Surrogate-model predictions for materials that may not exist (not first-principles results).

Hf3AlZnSn2As8 (I-42m) by ML-r²SCAN+rVV10 => B/G ratio 2.5